Compound  Symmetry  System  Theory  Result
Mg<sub>3</sub>O<sub>12</sub>Ru<sub>4</sub>  Im-3, no. 204  (100)-oriented surface  ML-RPBE  OH adsorption energy using the revised PBE functional of Hammer, Hansen and Nørskov 0.25 eV
Li<sub>2</sub>SiTe<sub>4</sub>Zn  I-42m, no. 121  (101)-oriented surface  an ML model of the study of adsorption in HSE06+D4 (starting from r²SCAN's structures)  energy of adsorption of hydrogen from D4-corrected HSE06 0.35 eV
AcPdZn  Pnma, no. 62  (210)-oriented surface  ML-RPBE  RPBE ΔE<sub>ads</sub>(*C) 3.23 eV
Fe<sub>2</sub>GeY  Fm-3m, no. 225  (110)-oriented surface  ML-RPBE  RPBE ΔE<sub>ads</sub>(*N) -1.54 eV
ordered Hf<sub>0.5</sub>Zr<sub>0.5</sub>O<sub>2</sub>  P622, no. 177  (0001)-oriented surface  ML-RPBE  RPBE ΔE<sub>ads</sub>(*C) 4.80 eV
CMnNb<sub>3</sub>  Cm, no. 8  (010)-oriented surface  ML-BEEF-vdW, on RPBE's structures  adsorption energy ΔE_O calculated with the BEEF-vdW functional -2.65 eV
Mn<sub>2</sub>NPd  R-3m, no. 166  (01-18)-oriented surface  ML-r2SCAN  adsorption energy E<sub>ads</sub> of H at the r2SCAN level -0.45 eV
Fe<sub>3</sub>Pt<sub>2</sub>  P4/mmm, no. 123  (102)-oriented surface  ML-RPBE  OH adsorption energy using the revised PBE functional of Hammer, Hansen and Nørskov -0.60 eV
LiCa3ZnSi2S7  Cc  (010) surface  an ML model of the study of adsorption in HSE06 (starting from r²SCAN's structures)  E<sub>ads</sub> of CO (HSE06) -0.57 eV
ZrRuP2  Immm  (010) surface  ML-RPBE  OH adsorption energy using the revised PBE functional of Hammer, Hansen and Nørskov -0.75 eV
AlNi  Fd-3m, no. 227  (111)-oriented surface  ML-r2SCAN  adsorption energy E<sub>ads</sub> of H at the r2SCAN level -0.61 eV
Rb4Ir4Ti4Ge3SiAs4  C2  (111) surface  an ML model of the study of adsorption in HSE06+D4 (starting from r²SCAN's structures)  E<sub>ads</sub> of CH<sub>3</sub> (HSE06+D4) 0.10 eV
CoLaSb  Pnma, no. 62  (101)-oriented surface  an ML model of the study of adsorption in HSE06 (starting from r²SCAN's structures)  HSE06 ΔE<sub>ads</sub>(S) -2.53 eV
MgTi2O4  P1  (1-20) surface  ML-RPBE  RPBE ΔE<sub>ads</sub>(*O) -1.66 eV
Mg<sub>5</sub>Ni<sub>2</sub>Sr  Immm, no. 71  (100)-oriented surface  ML-BEEF-vdW, on RPBE's structures  adsorption energy ΔE_H calculated with the BEEF-vdW functional -0.47 eV
Rh3In7  Im-3m  (411) surface  ML-RPBE  RPBE ΔE<sub>ads</sub>(*N) 1.06 eV